Estimated by a model fitted to DFT

Ge (Fd-3m), +2 state of the Nb_Ge–V_Ge complex, diamond-cubic | estimated r2SCAN | activation energy for migration: 1.58 eV
ZrSiO4 (I41/amd), single C atom replacing O with the Re_Zr substitutional defect as its nearest neighbour | ML-HSE06 (remark: shallow levels aren't counted) | thermodynamic charge transition level (+2/+1) from the valence band: 2.46 eV
β-Ga2O3, complex of one Ga atom in an interstitial position and Ti at a site normally held by Ga at nearest-neighbour separation | ML-predicted HSE06 (remark: shallow levels aren't counted) | energy of the +3/+1 transition above the valence band top: 3.63 eV
wurtzite GaN (P63mc), nearest-neighbor pair of a Te_N substitution and Na substituting for Ga | estimated HSE06 | binding energy evaluated at mid-gap: 1.5 eV